A fitted model's guesses.

Q: What does ML-r2SCAN+rVV10 give for the ZnTe(100)/AlInP2(001) [zincblende (100)] interface (remark: this method failed a lab check)?
A: The interfacial work of separation is 1.24 J/m^2.

Q: What does ML-r2SCAN+rVV10 give for the Ge3N4(10-10)/CuGaSe2(101) interface (remark: this method failed a lab check)?
A: The interfacial work of separation is 1.25 J/m^2.

Task: estimate the ML-r2SCAN+rVV10 result for the AuSn(10-10)/CaB2O4(001) interface (remark: this method failed a lab check).
Answer: interfacial work of separation 0.37 J/m^2

Task: estimate the ML-r2SCAN+rVV10 result for Fm-3m SrO(100) on P-43m Cu3NbS4(100) (remark: this method failed a lab check).
Answer: interfacial work of separation 1.00 J/m^2